Surrogate-model predictions

Within estimated HSE, a defect pair of beryllium replacing zirconium and yttrium replacing zirconium in HZO in #7 (ordered alloy) is found to have a binding energy E_b (Fermi energy at mid-gap, positive = bound) of -0.05 eV.